* tetragonal Ca8YScTe10 [I4/m]: ML-r2SCAN+rVV10 interband ε2 (1.25 eV) 0.72
* hexagonal NaPd3Ge2 [P6/mmm]: ML-r2SCAN interband ε2 (1.25 eV) 21.7
* cubic Hf6Pd7Mo16 [Fm-3m]: ML-r2SCAN interband ε2 (1.25 eV) 48.3
* monoclinic Sc3Rh2Zn9 [C2/m]: ML-r2SCAN interband ε2 (1.25 eV) 33.3
* ScSiP [C2/m]: ML-r2SCAN interband ε2 (1.25 eV) 13.9
* Pd6Ti5Ge [Immm]: ML-r2SCAN interband ε2 (1.25 eV) 33.6
* orthorhombic SrRh2Sc3 [Cmcm]: ML-r2SCAN interband ε2 (1.25 eV) 23.6
* tetragonal Ni2HfZrS6 [I4mm]: ML-r2SCAN+rVV10 interband ε2 (1.25 eV) 8.8
* Ag3Zn4Ir4 [P-1]: ML-r2SCAN interband ε2 (1.25 eV) 38.8
* Sc2Rh2Mg [Cmmm]: ML-r2SCAN interband ε2 (1.25 eV) 25.7
* orthorhombic Cr15AgRu15Pt [Fmmm]: ML-r2SCAN interband ε2 (1.25 eV) 52.4
* rhombohedral Ta6Hf5Rh [R-3m]: ML-r2SCAN interband ε2 (1.25 eV) 36.5
* tetragonal Sc8ZnIn5 [I-4]: ML-r2SCAN interband ε2 (1.25 eV) 34.5
* LaIrCuSi2 [I-4m2]: ML-r2SCAN interband ε2 (1.25 eV) 21.3
* tetragonal Pr4RhCu [I422]: ML-r2SCAN interband ε2 (1.25 eV) 37.2
* ZrTiB4 [P6/mmm]: ML-r2SCAN interband ε2 (1.25 eV) 32.4
* orthorhombic Ba2Ca3Mg2 [Cmmm]: ML-r2SCAN interband ε2 (1.25 eV) 15.4
* Y3Ag2Ga4 [C2/m]: ML-r2SCAN interband ε2 (1.25 eV) 28.8
* Sc3Pd8Au [R3m]: ML-r2SCAN interband ε2 (1.25 eV) 30.4
* orthorhombic CaLaMg7Al2Pd [F222]: ML-r2SCAN interband ε2 (1.25 eV) 36.2
* tetragonal Pt2TiPd [I4/mmm]: ML-r2SCAN interband ε2 (1.25 eV) 30.8
* rhombohedral SrCa3Pd8 [R3m]: ML-r2SCAN interband ε2 (1.25 eV) 33.5
* cubic AgPd2As4 [Fd-3m]: ML-r2SCAN interband ε2 (1.25 eV) 24.8
* orthorhombic Y3Al5 [Cmcm]: ML-r2SCAN interband ε2 (1.25 eV) 27.4